ML-r²SCAN gives AlZnGaFe4Ni (space group Pmmn) an ε″ (interband, 2 eV) of 19.